Provenance: each value below was estimated by a machine-learned model emulating the named method, and none was calculated or measured. Some random noise has been added.

Within the ML-r2SCAN+rVV10 approximation, the impurity-modified work of separation for the Nb(110)-on-ζ-Fe2N-structured Mo2C(111) interface carrying Mg at a dose of 4.1e14 cm^-2 (remark: this method has passed no lab check, and failed one on pairs that react) takes the value about 3.4 J m⁻².
For reference, the ML-r2SCAN+rVV10 work of separation after relaxation for the Ru(0001)/rhombohedral perovskite-structured LaAlO3(10-14) boundary decorated with H at 0.60 monolayer coverage (remark: this method failed a lab check: a work of adhesion's change between two substrates) is about 0.8 J m⁻².
For Al(111) on wurtzite-structured AlN(10-10) with 1.3e15 atoms/cm² of S trapped beneath the film (remark: not checked against measurements), we find the ML-r²SCAN interfacial work of separation to be 1.1 J m⁻².
Estimated relaxed work of adhesion for Ir(001) in contact with bixbyite-structured Y2O3(110) across an interface containing B at 0.90 monolayer coverage (remark: not checked against measurements) (ML-r²SCAN): about 1.74 J m⁻².
This section concerns B-terminated aluminium diboride-structured HfB2(0001) coated with Al(111), with 1.2e15 atoms/cm² of O at the boundary (remark: not checked against measurements), whose work of separation in ML-r²SCAN is about 0.9 J m⁻².
[ML-r²SCAN] The impurity-modified work of separation for the Au(111)-on-ζ-Fe2N-structured W2C(111) interface carrying B at 3.1 atoms per nm² (remark: not checked against measurements) is 2.1 J m⁻².
In ML-r2SCAN+rVV10, the relaxed separation energy per unit area associated with Rh(111)/CuAl2-structured Ni2B(101) with 11.8 atoms/nm² of Cr between film and substrate (remark: this method has passed no lab check, and failed one on pairs that react) is 5.1 J m⁻².
What does ML-r2SCAN+rVV10 give for the relaxed work of separation (impurity left on the energetically preferred surface) of an interface holding 3.0e14 C atoms per square centimetre between W(110) and Hf-terminated orthorhombic perovskite-structured SrHfO3(101) (remark: this method failed a lab check: a work of adhesion's change between two substrates)? 1.4 J m⁻².
